Machine-learning estimates, not calculations

hexagonal NbN(10-10)/hexagonal MoC(10-11)
functional: ML-predicted r²SCAN+rVV10
separation work: 3.5 J m-2

rhombohedral Ti2O3(11-20)/hexagonal MnTe(10-10)
functional: ML-predicted r²SCAN+rVV10
remark: this method failed a lab check: work of separation
separation work: 0.7 J m-2